{"formula": "Cs2CuAuO2", "sg": "Pc", "xc": "ML-r²SCAN+U", "remark": "without LO-TO splitting", "highest zone-center phonon [cm-1]": 662}